ML estimates for materials that may not exist (not first-principles results):

ML-r2SCAN+rVV10 with HSE06 band edges predicts that substitutional Br on the Te site (Br<sub>Te</sub>) in CaAl<sub>2</sub>Te<sub>4</sub> (space group P4/nbm, no. 125) (remark: further charges may be stable) has a donor level (+1/0) above E<sub>v</sub> of 1.9 eV.

ML-DFT-r2SCAN predicts that NaSc4N3 (space group R-3m) has a formation enthalpy of -1.5 eV/atom.

ML-G0W0 with spin-orbit coupling gives Sc<sub>2</sub>O<sub>2</sub>Se (space group P2<sub>1</sub>/m, no. 11) an estimated band gap E<sub>g</sub> of 3.4 eV.

ML-r2SCAN+U gives Be<sub>2</sub>V(PO<sub>4</sub>)<sub>2</sub> (space group P-3c1, no. 165) a K<sub>0</sub> of 135 GPa.

ML-DFT-r2SCAN predicts that a (011) slab of Ca<sub>2</sub>ZnAu (space group Pmc2<sub>1</sub>, no. 26) has a r2SCAN-calculated hydrogen adsorption energy ΔE_H of -0.5 eV.

ML-r2SCAN+rVV10 gives AgZn<sub>2</sub>AlTe<sub>4</sub> (space group I-42m, no. 121) a direction-averaged phonon thermal conductivity of the isotopically pure crystal at 300 K from the Boltzmann transport equation with r2SCAN of 4 W m-1 K-1.

ML-DFT-r2SCAN gives Hf<sub>3</sub>ZrV<sub>8</sub> (space group P3m1, no. 156) an estimated band gap E<sub>g</sub> of 0.0 eV.

an ML model of a dielectric-dependent hybrid + spin-orbit coupling gives the β-(In<sub>0.25</sub>Ga<sub>0.75</sub>)<sub>2</sub>O<sub>3</sub>–β-Ga<sub>2</sub>O<sub>3</sub> heterointerface on a (001) β-Ga<sub>2</sub>O<sub>3</sub> substrate (remark: this method failed a lab check) a CBM of β-Ga<sub>2</sub>O<sub>3</sub> relative to β-In<sub>0.5</sub>Ga<sub>1.5</sub>O<sub>3</sub> of 0.3 eV.

ML-r2SCAN+rVV10 gives P6/mmm NdGa2(0001) on Pnma IrSi(010) (remark: this method failed a lab check) an ideal work of separation (W<sub>sep</sub>) of 3.4 J m-2.

ML-r2SCAN with HSE06 band edges gives substitutional Sb on the Ge site (Sb<sub>Ge</sub>) in GeSi<sub>7</sub> (space group P-43m, no. 215) (remark: further charges may be stable) a donor level (+1/0) above E<sub>v</sub> of 0.9 eV.

ML-DFT-r2SCAN predicts that Sm2SCl4 (space group C2/c) (remark: 4f levels left out) has an estimated band gap E<sub>g</sub> of 4.0 eV.

ML-DFT-r2SCAN predicts that Ca3Zn3SiGeO10 (space group R32) has a hole effective mass m<sub>p</sub>* of 4 m₀.

ML-DFT-r2SCAN gives the neutral Tm vacancy (V<sub>Tm</sub>) in Tm<sub>2</sub>RuCd<sub>2</sub> (space group I4/mmm, no. 139) (Tm-rich) a formation enthalpy of 3.0 eV.

ML-r2SCAN+rVV10 predicts that a XeF<sub>3</sub>(10-1)/Nb<sub>2</sub>O<sub>5</sub>(001) stack (remark: this method failed a lab check) has an ideal work of separation (W<sub>sep</sub>) of 0.7 J m-2.

ML-r2SCAN+rVV10 with HSE06 band edges gives the H interstitial (H<sub>i</sub>) in MgCdGe<sub>2</sub>As<sub>4</sub> (space group I-4, no. 82) (in the growth that favours it most) (remark: further charges may be stable) a defect formation energy E^f for a mid-gap Fermi level of 1.5 eV.

ML-DFT-r2SCAN gives FeGd<sub>2</sub>RuO<sub>8</sub> (space group Cmcm, no. 63) (remark: without LO-TO splitting) a highest-frequency Γ mode without LO–TO splitting of 781 cm^-1.